Properties predicted by machine learning for possibly hypothetical materials:

ML-r2SCAN+rVV10 run on amorphous Si63N18C9H10 at 2.535 g/cm³ (remark: a learned potential made the glass) finished: Young modulus = 151 GPa
ML-r2SCAN+rVV10 run on a-GaSiAlOx (Ga:Si:Al = 47:45:8) (remark: a learned potential made the glass) finished: Young modulus = 77 GPa
ML-r2SCAN+rVV10 run on amorphous La48Nb36Al16 oxide (remark: a learned potential made the glass) finished: Young modulus = 83 GPa
ML-r2SCAN+rVV10 run on amorphous Ta59Hf30La11 oxide (remark: a learned potential made the glass) finished: Young modulus = 103 GPa
ML-r2SCAN+rVV10 run on a-BSiKOx (B:Si:K = 66:20:14) (remark: a learned potential made the glass) finished: Young modulus = 30 GPa
ML-r2SCAN+rVV10 run on amorphous Si51Y19Mg18Al12 oxynitride with 25% N (remark: a learned potential made the glass) finished: Young modulus = 122 GPa
ML-r2SCAN+rVV10 run on a-As–Te–S (4 at.% As, 54 at.% Te and 42 at.% S) (remark: a learned potential made the glass) finished: Young modulus = 17 GPa
ML-r²SCAN run on Co–Hf–Mo metallic glass (77 at.% Co, 13 at.% Hf and 10 at.% Mo) (remark: a learned potential made the glass; the modulus is about 15% above a fully relaxed glass's) finished: Young modulus = 152 GPa
ML-r2SCAN+rVV10 run on amorphous Si71Co29 oxynitride with 6% N (remark: a learned potential made the glass) finished: Young modulus = 72 GPa
ML-r2SCAN+rVV10 run on amorphous Hf55Si28Nb17 oxide (remark: a learned potential made the glass) finished: Young modulus = 102 GPa
ML-r²SCAN run on a-W–Ni–Si–P (25 at.% W, 22 at.% Ni, 8 at.% Si and 45 at.% P) (remark: a learned potential made the glass; the modulus is about 15% above a fully relaxed glass's) finished: Young modulus = 146 GPa
ML-r2SCAN+rVV10 run on a-HfAlZrNbOx (Hf:Al:Zr:Nb = 54:23:13:10) (remark: a learned potential made the glass) finished: Young modulus = 143 GPa
ML-r2SCAN+rVV10 run on amorphous As14S86 (remark: a learned potential made the glass) finished: Young modulus = 11 GPa
ML-r2SCAN+rVV10 run on a-Ge–Se–S (6 at.% Ge, 33 at.% Se and 61 at.% S) (remark: a learned potential made the glass) finished: Young modulus = 11 GPa
ML-r2SCAN+rVV10 run on a-Zn–Ge–Te–S (15 at.% Zn, 16 at.% Ge, 13 at.% Te and 56 at.% S) (remark: a learned potential made the glass) finished: Young modulus = 23 GPa
ML-r2SCAN+rVV10 run on amorphous In49As33W18 oxide (remark: a learned potential made the glass) finished: Young modulus = 72 GPa
ML-r2SCAN+rVV10 run on a-Ca-Si-O-N (cation ratio Ca:Si = 54:46, N/(N+O) = 0.64) (remark: a learned potential made the glass) finished: Young modulus = 110 GPa
ML-r2SCAN+rVV10 run on a-SiBNbOx (Si:B:Nb = 70:16:14) (remark: a learned potential made the glass) finished: Young modulus = 53 GPa
ML-r2SCAN+rVV10 run on amorphous scandium aluminum oxide (Al/(Sc+Al) = 0.49) (remark: a learned potential made the glass) finished: Young modulus = 141 GPa
ML-r2SCAN+rVV10 run on amorphous Hf64Si19Ba17 oxide (remark: a learned potential made the glass) finished: Young modulus = 98 GPa
ML-r2SCAN+rVV10 run on amorphous Ta85Hf9Ge6 oxide (remark: a learned potential made the glass) finished: Young modulus = 94 GPa
ML-r2SCAN+rVV10 run on amorphous hafnium germanium oxide (Ge/(Hf+Ge) = 0.28) (remark: a learned potential made the glass) finished: Young modulus = 124 GPa
ML-r2SCAN+rVV10 run on a-SnGaNaOx (Sn:Ga:Na = 36:34:30) (remark: a learned potential made the glass) finished: Young modulus = 90 GPa
ML-r²SCAN run on Co–Y–B metallic glass (74 at.% Co, 6 at.% Y and 20 at.% B) (remark: a learned potential made the glass; the modulus is about 15% above a fully relaxed glass's) finished: Young modulus = 156 GPa